A machine-learned model estimated all of the following values to approximate the stated functional; they are not calculations or measurements. Some random noise has been added.

For reference, the estimated HSE06 binding energy (energy released when two neutral defects form a neutral pair) for the first-neighbour pair formed by the Si-on-Ga substitution and the Pt interstitial in GaP is 0.34 eV.
The predicted pairwise binding energy for the nearest-neighbour pair of Ge on the In sublattice and Si occupying one O site in In2O3 (remark: all defects neutral), using estimated HSE06, is 2.1 eV.
The neutral-state binding energy for a single Sn atom replacing Al adjacent to Ru at an interstitial site in θ-Al2O3, according to estimated HSE06, is about 0.82 eV.
Note that the estimated HSE06 binding energy (neutral pair relative to its separate neutral parts, positive if bound) for a single Ce vacancy adjacent to one Hf atom in place of a host Ce atom in fluorite CeO2 is about 1.8 eV.
In the case of β-Si3N4 containing a single B interstitial and interstitial S as nearest neighbours, the neutral complex binding energy from estimated HSE06 is about 4.5 eV.
Note on an adsorbed Ru atom with P at a site normally held by Se as its nearest neighbour in monolayer WSe2: binding energy (cost of moving the two defects far apart, all species neutral) with estimated HSE06 is 2.18 eV.
The table lists the estimated HSE06 association energy (energy released on pairing, with all species neutral) for an added Hf atom on top of the layer taken up by the V_S defect in monolayer WS2 as 2.77 eV.
The estimated HSE06 value of the pair stabilization energy (energy saved by combining two neutral defects into a neutral complex) for the product of Ti at an interstitial site falling into the O monovacancy in bixbyite In2O3 is 0.7 eV.
The estimated HSE06 number for the neutral complex binding energy of polar orthorhombic HfO2 with one Fe atom in an interstitial position sitting right next to the N interstitial is about 4.66 eV.
With estimated HSE06, the neutral-pair binding energy (positive when the pair is more stable than its separate neutral parts) for Mn occupying one La site paired with the La monovacancy at nearest-neighbour distance in La2O3 (P-3m1) is 1.0 eV.
According to estimated HSE06, the binding energy (separated minus paired, all defects neutral) for a complex of the Zn_i defect and the H_i defect at nearest-neighbour separation in ZnTe (F-43m) equals about 2.0 eV.
The estimated HSE06 prediction for the pair binding strength (energy by which the neutral pair lies below its separate neutral constituents) of a complex of a single Mg atom replacing Sn and In on the Sn sublattice at nearest-neighbour separation in SnO (P4/nmm) is -0.1 eV.
Note on substitutional Ba on the Zn site with one C atom in place of a host Zn atom as its nearest neighbour in ZnSe (F-43m): pair binding energy (neutral charge states, negative if unbound) with estimated HSE06 is 1.05 eV.
Going by estimated HSE06, the complex binding energy (sum of the two neutral formation energies minus that of the neutral pair) for the 1NN complex of Ag at a site normally held by Si with one Sr atom in place of a host Si atom in β-Si3N4 should be 1.79 eV.
Checked the estimated HSE06 pairing energy (isolated neutral defects minus neutral pair, positive if bound) for a defect pair in ZnTe with the Pd_i defect next to substitutional As on the Te site and got 1.85 eV.
Based on estimated HSE06, the pairing energy (isolated neutral defects minus neutral pair, positive if bound) for C occupying one O site in the first coordination shell of H on the O sublattice in β-Ga2O3 is estimated at -0.2 eV.
